Estimated by a model fitted to DFT

{"formula": "Fm-3m LuS(100) on P-3m1 CaMg2As2(0001)", "xc": "ML-predicted r²SCAN+rVV10", "remark": "this method failed a lab check: work of separation", "work of separation [J/m²]": 0.91}
{"formula": "orthorhombic YF3(010)/MoSi2-type OsAl2(110) interface", "xc": "ML-predicted r²SCAN+rVV10", "work of separation [J/m²]": 0.49}
{"formula": "I4/mmm TiH2(101) on R-3m PtCoO2(01-12)", "xc": "ML-predicted r²SCAN+rVV10", "work of separation [J/m²]": 2.84}
{"formula": "tetragonal TaAs(001)/cubic ZnTe(110) interface", "xc": "ML-predicted r²SCAN+rVV10", "remark": "this method failed a lab check: work of separation", "work of separation [J/m²]": 2}
{"formula": "monoclinic Nb2Se(001)/rhombohedral Al4C3(0001) interface", "xc": "ML-predicted r²SCAN+rVV10", "remark": "this method failed a lab check: work of separation", "work of separation [J/m²]": 0.75}
{"formula": "body-centered cubic Nb(100)/tetragonal Sr2Nb5O9(001) interface", "xc": "ML-predicted r²SCAN+rVV10", "work of separation [J/m²]": 2.43}
{"formula": "tetragonal BaNb7O9(001)/orthorhombic CrB(111) interface", "xc": "ML-predicted r²SCAN+rVV10", "work of separation [J/m²]": 1.79}
{"formula": "Nb(110)–C-terminated W2C(110) interface", "xc": "ML-predicted r²SCAN+rVV10", "remark": "this method has passed no lab check, and failed one on pairs that react", "work of separation [J/m²]": 4.54}
{"formula": "tetragonal Zr9S2(001)/β-Co(100) interface", "xc": "ML-predicted r²SCAN+rVV10", "work of separation [J/m²]": 4.04}
{"formula": "rhombohedral HgIn(01-12)/α-W(100) interface", "xc": "ML-predicted r²SCAN+rVV10", "work of separation [J/m²]": 2.94}
{"formula": "cubic AcH2(110)/cubic SrMg(110) interface", "xc": "ML-predicted r²SCAN+rVV10", "work of separation [J/m²]": 1.2}
{"formula": "I4/mcm Mo5Si3(110) on P213 RuSi(100)", "xc": "ML-predicted r²SCAN+rVV10", "remark": "this method failed a lab check: work of separation", "work of separation [J/m²]": 4.08}
{"formula": "tetragonal Ta2Ni(110)/tetragonal MgSiAs2(001) interface", "xc": "ML-predicted r²SCAN+rVV10", "remark": "this method failed a lab check: work of separation", "work of separation [J/m²]": 3.32}
{"formula": "cubic Laves phase NdMg2(111)/cubic C(111) interface", "xc": "ML-predicted r²SCAN+rVV10", "remark": "this method failed a lab check: work of separation", "work of separation [J/m²]": 3.91}
{"formula": "Fd-3m Fe3O4(100) on I-42d CdGeAs2(100)", "xc": "ML-predicted r²SCAN+rVV10", "remark": "this method failed a lab check: work of separation", "work of separation [J/m²]": 0.81}
{"formula": "NaCl-type NdSb(100)/hexagonal MoS2(0001) interface", "xc": "ML-predicted r²SCAN+rVV10", "remark": "this method failed a lab check: work of separation", "work of separation [J/m²]": 0.43}
{"formula": "orthorhombic Ta5B6(010)/L12 ScRh3(110) interface", "xc": "ML-predicted r²SCAN+rVV10", "work of separation [J/m²]": 5.68}
{"formula": "cubic ZrMo2(110)/hexagonal WS2(0001) interface", "xc": "ML-predicted r²SCAN+rVV10", "remark": "this method failed a lab check: work of separation", "work of separation [J/m²]": 1.66}
{"formula": "Pbcn W2C(101) on I4/mmm Y2BiO2(101)", "xc": "ML-predicted r²SCAN+rVV10", "work of separation [J/m²]": 2.65}
{"formula": "face-centered cubic Pd(100)/hexagonal ScTe(10-10) interface", "xc": "ML-predicted r²SCAN+rVV10", "work of separation [J/m²]": 2.14}
{"formula": "trigonal BeF2(10-11)/tetragonal SnO2(110) interface", "xc": "ML-predicted r²SCAN+rVV10", "work of separation [J/m²]": 1.33}
{"formula": "marcasite-type NiSb2(010)/cubic Fe4N(100) interface", "xc": "ML-predicted r²SCAN+rVV10", "work of separation [J/m²]": 2.64}
{"formula": "cubic ScAs(100)/α-W(110) interface", "xc": "ML-predicted r²SCAN+rVV10", "work of separation [J/m²]": 2.78}
{"formula": "cubic ErNiSb(110)/rhombohedral B6P(10-11) interface", "xc": "ML-predicted r²SCAN+rVV10", "work of separation [J/m²]": 3.02}
{"formula": "cubic GaSb(110)/tetragonal CdZnTe2(001) [zincblende (100)] interface", "xc": "ML-predicted r²SCAN+rVV10", "work of separation [J/m²]": 0.3}
{"formula": "rhombohedral PdCoO2(0001)/rhombohedral RbLuSe2(0001) interface", "xc": "ML-predicted r²SCAN+rVV10", "remark": "this method failed a lab check: work of separation", "work of separation [J/m²]": 1.12}
{"formula": "cubic RhSi(100)/tetragonal Co2B(101) interface", "xc": "ML-predicted r²SCAN+rVV10", "work of separation [J/m²]": 3.68}
{"formula": "cubic TbHg(110)/D03 LaMg3(111) interface", "xc": "ML-predicted r²SCAN+rVV10", "work of separation [J/m²]": 1.89}
{"formula": "cubic LaCd(110)/orthorhombic Sb2S3(100) interface", "xc": "ML-predicted r²SCAN+rVV10", "remark": "this method failed a lab check: work of separation", "work of separation [J/m²]": 1.62}
{"formula": "Pm-3m PrCd(110) on P-3m1 Er2O2Se(01-11)", "xc": "ML-predicted r²SCAN+rVV10", "remark": "this method failed a lab check: work of separation", "work of separation [J/m²]": 1.29}
{"formula": "Cmcm YGe(010) on Fddd SrN6(011)", "xc": "ML-predicted r²SCAN+rVV10", "remark": "this method failed a lab check: work of separation", "work of separation [J/m²]": 0.91}
{"formula": "Pnnm NiSb2(010) on Pbcm CaNb2O4(010)", "xc": "ML-predicted r²SCAN+rVV10", "remark": "this method failed a lab check: work of separation", "work of separation [J/m²]": 1.29}